Machine-learning estimates

YScTe₃O₁₂ [P3, no. 143] / ML-r2SCAN+rVV10 / bulk elastic modulus 107 GPa
Th₃RuAsO₅ [P4/nmm, no. 129] / ML-DFT (r2SCAN) / bulk elastic modulus 158 GPa
HgH21C7Br7N6 [P212121] / ML-r2SCAN+rVV10 / bulk elastic modulus 14.8 GPa
ScAgIn2 [I4/mmm] / ML-DFT (r2SCAN) / bulk elastic modulus 75 GPa